ML estimates for known or invented materials (not calculations):

| formula | method | remark | valence band offset ΔEv (positive if lower in Al0.8125Ga0.1875As) [eV] |
|---|---|---|---|
| AlGaAs (62.5% Al)/AlGaAs (81.25% Al) heterojunction, strained to GaAs (110) | ML-HSE06 + SOC | this method failed a lab check | 0.1 |